Estimated by a model fitted to DFT

formula & method & remark & work of separation [J/m²] \\
\hline
hexagonal LaGa$_2$(10$\bar{1}$2) grown on face-centered cubic Au(111) & ML-r²SCAN+rVV10 & - & 2.35 \\
trigonal CaMg$_2$Sb$_2$(10$\bar{1}$1) grown on monoclinic Nb$_2$O$_5$(100) & ML-r²SCAN+rVV10 & - & 0.98 \\
P63/mmc Ti(10-10) on Pbcn FeAl3Si2(110) & ML-r²SCAN+rVV10 & - & 3.97 \\
orthorhombic PtGe$_2$(010) grown on cubic KBr(100) & ML-r²SCAN+rVV10 & this method failed a lab check: work of separation & 0.29 \\